Task: estimate the ML-r²SCAN result for CaMg3Ag2 in P6/mmm, hexagonal.
Answer: ΔH_f -0.19 eV/atom